monoclinic BiGaTiS$_5$ (P2$_1$/c) by ML-r2SCAN+rVV10 (remark: without LO-TO splitting) -> top zone-centre optical mode 410 cm⁻¹